Surrogate-model predictions

formula  theory  remark  work of interfacial separation [J m-2]
cubic Mo (111) covered by cubic Ti$_{3}$InN (111)  ML-r2SCAN+rVV10  -  3.97
orthorhombic P (010) covered by cubic Co$_{2}$FeAl (110)  ML-r2SCAN+rVV10  this method failed a lab check: work of separation  1.93
cubic CdS (100) covered by tetragonal Cu$_{2}$ZnGeTe$_{4}$ (100)  ML-r2SCAN+rVV10  -  1.46
Fm-3m Au(111) on P4/mmm MnIr(110)  ML-r2SCAN+rVV10  -  3.29
orthorhombic PdSi (011) covered by hexagonal Ru (0001)  ML-r2SCAN+rVV10  -  3.75
Fm-3m PbTe(110) on R-3m Sr3P2O8(01-12)  ML-r2SCAN+rVV10  -  0.52
rhombohedral SbI$_{3}$ (0001) covered by cubic PrMg (100)  ML-r2SCAN+rVV10  this method failed a lab check: work of separation  1.85
cubic Cu$_{3}$Au (111) covered by cubic HoMg (110)  ML-r2SCAN+rVV10  -  2.84
orthorhombic Y$_{4}$C$_{5}$ (010) covered by cubic Nb (100)  ML-r2SCAN+rVV10  -  3.9
cubic PtAs$_{2}$ (100) covered by cubic SrZrO$_{3}$ (110)  ML-r2SCAN+rVV10  -  1.02
tetragonal ZnF$_{2}$ (110) covered by cubic YPtSb (110)  ML-r2SCAN+rVV10  -  1.32
orthorhombic K$_{2}$Se$_{3}$ (100) covered by cubic Si (110)  ML-r2SCAN+rVV10  -  1.11